Estimated by a model fitted to DFT

{"formula": "baddeleyite-type HfO2", "case": "pair made of Hf-site In and Hf-site Li", "xc": "estimated HSE06 hybrid DFT", "pairing energy ((In_Hf-Li_Hf)⁴⁻ formed from In_Hf¹⁻ + Li_Hf³⁻, energy cost of separating the pair) [eV]": -0.49}